Surrogate-model predictions

Q: What does ML-HSE06 give for a complex of Ca in place of one Be atom and P on the O site in wurtzite BeO (space group P63mc)?
A: The fixed-charge binding energy (q = +4) is 2.23 eV.

Task: estimate the surrogate HSE06 result for the Co_i-K_i pair in sinoite (Si2N2O).
Answer: binding energy (positive if they attract) (Co_i(-1) + K_i(-1) → Co_i–K_i(-2)) -0.04 eV

Q: What does surrogate HSE06 give for the Ge_Al-Mn_i complex in wurtzite AlN (space group P63mc)?
A: The binding energy (positive if they attract) (Ge_Al(+1) + Mn_i(+2) → Ge_Al–Mn_i(+3)) is -1.14 eV.

Task: estimate the ML-estimated HSE06 result for the W_Zr-Li_i pair in HfZrO4 (space group Pc) (an ordered alloy).
Answer: E_B (neutral) 0.89 eV

Task: estimate the ML-predicted HSE06 result for Na at a site normally held by Hf in the first coordination shell of the In_Hf substitutional defect in monoclinic HfO2.
Answer: energy released by the reaction In_Hf(-1) + Na_Hf(-3) → In_Hf–Na_Hf(-4) -0.53 eV

Q: What does estimated HSE06 give for Ba on Ca's site next to Ge on Ca's site in fluorite CaF2?
A: The binding energy (Fermi level at mid-gap) is 0.36 eV.

Task: estimate the ML-predicted HSE06 result for the Ag_C-Al_Si complex in 4H-SiC.
Answer: energy gain upon Ag_C(+2) + Al_Si(-1) → Ag_C–Al_Si(+1) 1.62 eV

Task: estimate the estimated HSE06 result for one S atom in place of a host N atom next to one Br atom in place of a host N atom in wurtzite GaN.
Answer: energy gain upon Br_N(0) + S_N(+1) → Br_N–S_N(+1) -0.01 eV

Task: estimate the surrogate HSE06 result for substitutional K on the Sc site next to Zr on the Sc sublattice in bixbyite Sc2O3.
Answer: binding energy (positive if they attract) (K_Sc(+2) + Zr_Sc(+1) → K_Sc–Zr_Sc(+3)) -0.31 eV

Q: What does surrogate HSE06 give for the Sc_Al-N_i complex in alpha-Al2O3 (space group R-3c)?
A: The binding energy of the +1 complex is 0.43 eV.

Task: estimate the ML-estimated HSE06 result for interstitial F next to interstitial Li in Si-I.
Answer: binding energy (Fermi level at mid-gap) 0.42 eV

Q: What does estimated HSE06 give for the 1NN complex of Zr on the In sublattice with one La atom in place of a host Zn atom in crystalline InGaZnO4, with Ga and Zn ordered in rows?
A: The energy gain upon La_Zn(+1) + Zr_In(+1) → La_Zn–Zr_In(+2) is -0.1 eV.

Q: What does ML-predicted HSE06 give for one Li atom in place of a host Ti atom as a nearest neighbour of the Ga-on-Sr substitution in tetragonal SrTiO3?
A: The binding energy (positive if they attract) (Ga_Sr(+1) + Li_Ti(-1) → Ga_Sr–Li_Ti(0)) is 0.41 eV.

Q: What does ML-estimated HSE06 give for Be in place of one Zr atom next to F replacing an O atom in monoclinic ZrO2?
A: The defect-pair binding energy for Be_Zr(+1) + F_O(+1) → Be_Zr–F_O(+2) is 0.33 eV.

Q: What does surrogate HSE06 give for a single N atom replacing O with an extra Fe atom between lattice sites as its nearest neighbour in β-Ga2O3?
A: The complex binding energy, N_O(0) + Fe_i(+1) → N_O–Fe_i(+1) is 0.96 eV.

Q: What does estimated HSE06 give for the Ti_W substitutional defect as a nearest neighbour of Zr occupying one W site in 2H-WSe2?
A: The binding energy (positive if they attract) (between neutral defects) is 0.18 eV.

Task: estimate the estimated HSE06 result for substitutional Cl on the S site with an extra Cu atom between lattice sites as its nearest neighbour in tungstenite (WS2) (space group P63/mmc).
Answer: binding energy (positive if they attract) (Cl_S(0) + Cu_i(0) → Cl_S–Cu_i(0)) 0.6 eV

Q: What does ML-DFT-HSE06 give for tin on a lattice site adjacent to vanadium on a lattice site in diamond-cubic Ge?
A: The binding energy (positive if they attract) (between neutral defects) is 0.17 eV.

Q: What does ML-HSE06 give for Ge on Zn's site next to Zr on Zn's site in cubic ZnS?
A: The binding energy (positive if they attract) (Ge_Zn(0) + Zr_Zn(0) → Ge_Zn–Zr_Zn(0)) is 0.44 eV.

Task: estimate the ML-predicted HSE06 result for the N interstitial as a nearest neighbour of a single Co interstitial in hexagonal La2O3.
Answer: binding energy (positive if they attract) (Co_i(+2) + N_i(+2) → Co_i–N_i(+4)) -0.16 eV

Q: What does estimated HSE06 give for the nearest-neighbour configuration of La occupying one Ge site and Hf substituting for Ge in alpha-quartz GeO2?
A: The binding energy of the neutral pair is 0.48 eV.

Task: estimate the surrogate HSE06 result for a Co interstitial paired with interstitial H in Cu2O (space group Pn-3m).
Answer: binding energy of the complex formed via Co_i(+1) + H_i(0) → Co_i–H_i(+1) 0.78 eV

Task: estimate the surrogate HSE06 result for an interstitial Fe atom with Si substituting for N as its nearest neighbour in c-BN.
Answer: binding energy of the 0 complex 1.77 eV

Q: What does ML-predicted HSE06 give for a nearest-neighbor pair of an extra, interstitial O atom and Ga substituting for B in cubic BAs (space group F-43m)?
A: The neutral binding energy is -0.07 eV.